Surrogate-model predictions

Formula & Symmetry & System & Method & Result \\
\hline
SiC & F-43m & Sn on interstitial sites with charge 0, 3C & estimated r2SCAN & energy barrier for diffusion (excluding formation) 2.27 eV \\
Sc2O3 & Ia-3 & Cl hopping via vacancies, bixbyite, on O's site, paired with a vacancy of O, charge +3 & ML-r2SCAN & hopping barrier for long-range diffusion 1.71 eV \\
ZrO2 & P21/c & interstitial Co diffusion, monoclinic, charge 0 & ML-r2SCAN & hopping barrier for long-range diffusion 2.04 eV \\
C & Fd-3m & Se in interstitial configuration in charge state 0, diamond-cubic & ML-predicted r2SCAN & migration barrier 4.9 eV \\
HfO2 & Pca21 & Co(i) in the +2 charge state, polar orthorhombic & surrogate r2SCAN & migration enthalpy 2.73 eV \\
zinc-blende GaSb & - & Zr on Ga moving with a neighbouring V_Ga carrying total charge -4 & surrogate r2SCAN & activation energy for migration 2.02 eV \\